Predictions of a model fitted to DFT for materials that may not exist (not calculations):

ML-r2SCAN+rVV10 with HSE06 band edges gives R-3m Ba3V2O8(0001) on Pna21 LiB3O5(210), fit 2 a valence offset (film less substrate) of 1.20 eV. ML-r2SCAN+rVV10 with HSE06 band edges predicts that Fm-3m PbSe(100) on P21/c NdPO4(001) (remark: 4f levels left out) has a valence offset (film less substrate) of 3.87 eV. ML-r2SCAN+rVV10 with HSE06 band edges gives a Ba2SnO4(001)/BaZnO2(0001) junction a valence offset (film less substrate) of -0.44 eV. ML-r2SCAN+rVV10 with HSE06 band edges gives Cmcm CaPtO3(110) on R-3m NaScO2(10-11) a valence offset (film less substrate) of 1.14 eV. ML-r2SCAN+rVV10 with HSE06 band edges gives P-3m1 Hf2N2S(0001) on Fm-3m CaSe(100) a valence offset (film less substrate) of -0.15 eV. ML-r2SCAN+rVV10 with HSE06 band edges gives a NdOCl(001)/LaRhO3(001) junction (remark: 4f levels left out) a valence offset (film less substrate) of -1.97 eV. ML-r2SCAN+rVV10 with HSE06 band edges gives P4/nmm BiOCl(001) on C2/m Ga2O3(100) a valence offset (film less substrate) of -0.47 eV. ML-r2SCAN+rVV10 with HSE06 band edges predicts that a Bi2Te2S(0001)/CdZnTe2(100) [zincblende (110)] junction, coincidence cell 2 has a valence offset (film less substrate) of -0.15 eV. ML-r2SCAN+rVV10 with HSE06 band edges gives a Mg2Sn(111)/Ag2SnSe3(010) [Cc] junction a valence offset (film less substrate) of 0.70 eV. ML-r2SCAN+rVV10 with HSE06 band edges gives a MgO(100)/K2S3(100) junction a valence offset (film less substrate) of -0.61 eV. ML-r2SCAN+rVV10 with HSE06 band edges gives a Li2Te(110)/SrTiO3(100) junction, coincidence cell 2 a valence offset (film less substrate) of 2.66 eV. ML-r2SCAN+rVV10 with HSE06 band edges predicts that a LiCl(100)/BeO(11-20) junction has a valence offset (film less substrate) of 0.66 eV. ML-r2SCAN+rVV10 with HSE06 band edges predicts that a ZnGeP2(101)/InN(11-20) junction has a valence offset (film less substrate) of 0.82 eV. ML-r2SCAN+rVV10 with HSE06 band edges predicts that a Ge2ON2(110)/HgF2(111) junction has a valence offset (film less substrate) of 0.98 eV. ML-r2SCAN+rVV10 with HSE06 band edges gives a hexagonal CdS(11-20)/monoclinic HfZrO4(001) [ferroelectric hafnia (100)] junction a valence offset (film less substrate) of 1.78 eV. ML-r2SCAN+rVV10 with HSE06 band edges predicts that a cubic C(110)/TaON(100) junction has a valence offset (film less substrate) of 1.15 eV. ML-r2SCAN+rVV10 with HSE06 band edges gives an InGaO3(11-20)/hexagonal MoTe2(0001) junction a valence offset (film less substrate) of -1.63 eV. ML-r2SCAN+rVV10 with HSE06 band edges gives Fd-3m CoAl2O4(100) on R-3m GeSb2Te4(0001), fit 2 a valence offset (film less substrate) of -2.51 eV. ML-r2SCAN+rVV10 with HSE06 band edges predicts that F-43m ZnS(100) on Fm-3m Mg2Ge(111) has a valence offset (film less substrate) of -1.92 eV. ML-r2SCAN+rVV10 with HSE06 band edges predicts that a cubic SrZrO3(100)/ZrOS(100) junction has a valence offset (film less substrate) of -1.27 eV. ML-r2SCAN+rVV10 with HSE06 band edges predicts that P63mc ZnO(10-10) on P21/c LaTaO4(011), fit 2 has a valence offset (film less substrate) of 0.73 eV. ML-r2SCAN+rVV10 with HSE06 band edges gives a Nd2O2Se(01-11)/V2O5(001) junction (remark: 4f levels left out) a valence offset (film less substrate) of 2.49 eV. ML-r2SCAN+rVV10 with HSE06 band edges predicts that a Cu3TaSe4(110)/InGaN2(100) [wurtzite (11-20)] junction, coincidence cell 2 has a valence offset (film less substrate) of 0.29 eV. ML-r2SCAN+rVV10 with HSE06 band edges gives a Bi4O7(010)/Si2N2O(110) junction a valence offset (film less substrate) of 0.42 eV. ML-r2SCAN+rVV10 with HSE06 band edges predicts that P63/mmc K3As(0001) on F-43m GaAs(110) has a valence offset (film less substrate) of 0.88 eV. ML-r2SCAN+rVV10 with HSE06 band edges predicts that R-3m YOF(0001) on Pnna SnWO4(010) has a valence offset (film less substrate) of -2.15 eV. ML-r2SCAN+rVV10 with HSE06 band edges gives Fm-3m KCl(100) on Fm-3m CeO2(110) a valence offset (film less substrate) of -0.83 eV. ML-r2SCAN+rVV10 with HSE06 band edges gives an InGaZnO4(11-20)/CuAlS2(110) junction a valence offset (film less substrate) of -1.94 eV. ML-r2SCAN+rVV10 with HSE06 band edges predicts that a LiI(100)/Y2SiO5(20-1) junction has a valence offset (film less substrate) of 1.83 eV. ML-r2SCAN+rVV10 with HSE06 band edges gives a SrTiO3(110)/Sr4As2O(001) junction a valence offset (film less substrate) of -2.97 eV. ML-r2SCAN+rVV10 with HSE06 band edges gives a Ba3GeO(010)/AlAs(100) junction a valence offset (film less substrate) of 1.13 eV. ML-r2SCAN+rVV10 with HSE06 band edges gives Pmc21 AlGaN2(100) [wurtzite (11-20)] on I-42d ZnSnSb2(100) a valence offset (film less substrate) of -2.38 eV.